Surrogate-model predictions

Calculations on interstitial K next to interstitial Na in monoclinic HfO2 (P21/c) with ML-estimated HSE yield an E$_{bind}$ (Fermi level at the host's own trapped hole's level, positive = bound) of -0.08 eV.

With ML-r²SCAN, we obtain for the Cr–vacancy pair moving on the Si sublattice in 4H-SiC (q = -2) a migration barrier of 3.76 eV.